Machine-learning estimates, not calculations

monoclinic HfO2 (P21/c), extra, interstitial N atom paired with an extra, interstitial N atom; ML-predicted HSE06; binding energy (positive if they attract) (N_i(0) + N_i(0) → N_i–N_i(0)) 1.87 eV